Surrogate-model predictions

crystal & functional & remark & work of separation per unit area [J m-2] \\
\hline
I41/amd BaCu2O2(001) on Fm-3m KCl(100) & surrogate r²SCAN+rVV10 & - & 0.39 \\
LaSe(100)/SrIn2P2(10-10) junction & surrogate r²SCAN+rVV10 & this method failed a lab check: work of separation & 0.64 \\
Ru(0001)/ZnGa2O4(111) junction & surrogate r²SCAN+rVV10 & this method failed a lab check: work of separation & 1.95 \\
HfSiO4(101)/ScVO4(101) junction & surrogate r²SCAN+rVV10 & - & 2.84 \\
ThTe(110)/Mg3NF3(100) junction & surrogate r²SCAN+rVV10 & this method failed a lab check: work of separation & 0.7 \\
P63/mmc Ti2GaN(0001) on C2/m In2Ge2O7(111) & surrogate r²SCAN+rVV10 & this method failed a lab check: work of separation & 4.61 \\
Fd-3m TiW(110) [bcc (110)] on Pm-3m Sc3InN(110) & surrogate r²SCAN+rVV10 & - & 2.63 \\
HoHg(100)/TiSi(001) junction & surrogate r²SCAN+rVV10 & - & 2.73 \\
PaIr3(111)/BaZrO3(100) junction & surrogate r²SCAN+rVV10 & this method failed a lab check: work of separation & 1.93 \\
Sn(100)/Ti2C(100) junction & surrogate r²SCAN+rVV10 & - & 2.51 \\
Mg(0001)/Y2C3(110) junction & surrogate r²SCAN+rVV10 & - & 1.45 \\
R-3 Mo3Te4(10-11) on P63/mmc GaS(0001) & surrogate r²SCAN+rVV10 & this method failed a lab check: work of separation & 0.21 \\
Ta2C(01-11)/ThTe(110) junction & surrogate r²SCAN+rVV10 & - & 2.24 \\
fcc Co(111)/LaRu2(100) junction & surrogate r²SCAN+rVV10 & - & 3.5 \\
CrB(111)/fcc Co(100) junction & surrogate r²SCAN+rVV10 & - & 4.83 \\
Na(110)/NbSb2(001) junction & surrogate r²SCAN+rVV10 & - & 1.47 \\